Approximate values: calculated results with some random noise added.

With the approximate DFT-r2SCAN functional, the energy relative to the main interface site (in place of Ge, in the interior of Si0.5Ge0.5) for the Si0.5Ge0.5/Ge(001) heterojunction with an interfacial Ge or Si atom replaced by Be (areal density 1.55 × 10¹⁴ cm⁻²) (remark: the alloy is an ordered stand-in) works out to 0.5 eV.
Density functional theory with approximate DFT-HSE06 puts the partition energy (inside AlN less inside GaN) for AlN on GaN(0001) with Cl incorporated interstitially at the interface (areal density 2.85 × 10¹⁴ cm⁻²) at 0.24 eV.
Going by approximate HSE06 (VASP, unrelaxed), the segregation energy from the bulk for Se replacing Si in atomic layer 4 of the interface between amorphous Ti0.50(Si,Ge)0.50 and Si0.5Ge0.5 (site 3, coordinated to 2 Ge and 2 Si, wide sample 3) should be about -1.25 eV.
With the approximate DFT-r2SCAN functional, the shift of the band offsets (Si0.75Ge0.25 less Si) for C in place of Ge or Si at the interface of Si0.75Ge0.25 on Si(110) (1.19×10¹⁴ per cm²) (remark: the alloy is an ordered stand-in) works out to 0.00 eV.
The entry for interstitial sodium at the interface of germanium grown on (110)-oriented silicon (areal density 1.59 × 10¹⁴ cm⁻²) records the approximate DFT-HSE06 partition energy (inside Ge less inside Si) as about -0.36 eV.
Evaluating the work of separation for P4/mmm PdHg(101) on Fddd Ag2SO4(001) (remark: this method failed a lab check: work of separation) with approximate r²SCAN+rVV10 gives 0.97 J/m².
The approximate DFT-r2SCAN value of the segregation energy (from the interior of GaN) for substitutional Se on the N site at the AlN/GaN(0001) interface (areal density 2.85 × 10¹⁴ cm⁻²) is about 0.04 eV.
System: TiAl(101) on Ca-ended CaZrO3(010) (orthorhombic perovskite structure); functional: approximate r²SCAN+rVV10 with HSE06 band edges; electron barrier: 1.16 eV.
For Al replacing Ga or In at the interface of In0.25Ga0.75As grown on GaAs(001) (areal density 1.56 × 10¹⁴ cm⁻²), the energy relative to the main interface site (in place of Ga, in the second atomic layer of In0.25Ga0.75As) at the approximate DFT-r2SCAN level of theory is about 0.0 eV.
The shift of the electron barrier obtained with approximate HSE06 + spin-orbit coupling for the selenium dopant replacing germanium at site 8 of atomic plane 5 (coordinated by 1 Ge and 3 Si) at the interface between Si0.5Ge0.5 and amorphous Ti0.50(Si,Ge)0.50, wide sample 3 is -0.8 eV.
